Approximate values: calculated results with some random noise added.

System: the 2D heterostructure MoTeS/ZrS2 (remark: this method failed a lab check: barrier for holes); functional: approximate r2SCAN+rVV10 with HSE06 band edges; Ev(bottom layer) - Ev(top layer): about -0.64 eV.
Note on SnS on BiClTe (remark: this method failed a lab check: barrier for holes): Ev(bottom layer) - Ev(top layer) with approximate r2SCAN+rVV10 with HSE06 band edges is about -0.92 eV.
The predicted Ev(bottom layer) - Ev(top layer) for the 2D heterostructure WSSe/HfS2 (remark: this method failed a lab check: barrier for holes), using approximate r2SCAN+rVV10 with HSE06 band edges, is -1.84 eV.
Estimated Ev(bottom layer) - Ev(top layer) for the 2D heterostructure MoSi2N4/MoSTe (remark: this method failed a lab check: barrier for holes) (approximate r2SCAN+rVV10 with HSE06 band edges): 1.29 eV.
